At the ML-r2SCAN+rVV10 with HSE06 band edges level, Fm-3m Au(100) on P63/mmc BaAgSb(0001) (remark: this method failed a lab check) shows an electron barrier of 0.79 eV. At the ML-r²SCAN level, trigonal TaNb3Ga2C2(11-21) in P3m1 shows a work function of 3.99 eV.